Estimates, from a fitted model

For each compound: ML-estimated bandgap [electron volts]; ML-estimated Debye temperature Θ_D [K]; ML-estimated thermal conductivity [W/(cm K)]
Ca3Si0.92Ge0.08O (Imma) is 0.83 450 0.0149
Zn0.58Mn0.42Te is 2.01 192 0.0272
Sm4N2O3 is 2.10 343 0.0246
In0.08Ga0.92CuTe2 is 1.27 225 0.0475
Li3Al0.9Ga0.1P2 is 2.55 544 0.0476
RbPr0.25Gd0.75S2 (R-3m) is 3.65 250 0.0167
CuCd1.8Zn0.2InSe4 is 1.14 204 0.0260
Ti0.7Zr0.3O2 is 3.46 617 0.0340
Sn0.747Eu0.083V0.155S2 is 1.56 231 0.0156
Mg3Sr7Cd2P8 is 1.85 314 0.0194
GeBrCl5 is 2.89 138 0.0101
BaCuTeO3F2 (Pbcm) is 2.65 280 0.0148
Rb(SiO2)2 is 7.03 472 0.0256
SnGaAuO4 is 2.24 332 0.0394
MgSb2Se4 (C2/m) is 1.04 186 0.0106
Mg6Ga2SnSe11 is 2.23 235 0.0149
Si5BH7NClO2 is 4.03 323 0.0195
Li2BeSnO4 (Pc) is 4.80 568 0.078
Ru2PdSe1.2S4.8 is 0.76 354 0.067
PrSc3S6 is 1.80 361 0.0177
Ga1.5Cu1.53Se1.47 is 1.53 238 0.0349
RbEuSiS4 is 1.77 209 0.0132
SnS0.72Se0.28 is 1.02 211 0.0109
RbYGeSe4 is 2.23 181 0.0097
Cs2AgICl2 is 3.74 117 0.00272
TiNa2Si0.06Ge2.94O9 is 3.78 476 0.0219
K4TaNaBa2Cl14 is 4.81 182 0.0054
Cu1.182Ag0.04Ga5.187Se7.591 (P-42m) is 1.67 260 0.0312
Be2Tb2S5 (C2/c) is 2.79 357 0.0183
Rb0.8Cs0.2LiSe is 3.14 213 0.0109
Mn0.2Zr0.8PS3 is 1.69 264 0.0221
K3NdAs2O8 is 5.19 344 0.0168